- cubic TiCoSb(110) on a HfO2(001) (Pbca) substrate: ML-r²SCAN+rVV10 with HSE06 band edges valence band offset E_v(TiCoSb) − E_v(HfO2) 3.7 eV
- P41212 TeO2(101) on Fm-3m MgO(100): ML-r²SCAN+rVV10 with HSE06 band edges valence band offset E_v(TeO2) − E_v(MgO) -0.3 eV
- zinc-blende ZnTe(110) on a chalcopyrite AgInTe2(001) substrate: ML-r²SCAN+rVV10 with HSE06 band edges valence band offset E_v(ZnTe) − E_v(AgInTe2) -0.2 eV
- rutile CoF2(100) on an orthorhombic PtF4(010) substrate: ML-r²SCAN+rVV10 with HSE06 band edges valence band offset E_v(CoF2) − E_v(PtF4) 0.3 eV
- monoclinic Cu2SnS3(010) on a tetragonal AlInP2(112) [zincblende (110)] substrate: ML-r²SCAN+rVV10 with HSE06 band edges valence band offset E_v(Cu2SnS3) − E_v(AlInP2) 0.6 eV
- Fd-3m La2Zr2O7(110) on Pm-3m LaAlO3(100), fit 2: ML-r²SCAN+rVV10 with HSE06 band edges valence band offset E_v(La2Zr2O7) − E_v(LaAlO3) -0.3 eV
- orthorhombic PdP2O6(210) on a tetragonal CuAlS2(101) substrate: ML-r²SCAN+rVV10 with HSE06 band edges valence band offset E_v(PdP2O6) − E_v(CuAlS2) -1.2 eV
- cubic SrO(100) on a cubic Si(100) substrate, lattice match 2: ML-r²SCAN+rVV10 with HSE06 band edges valence band offset E_v(SrO) − E_v(Si) -3.0 eV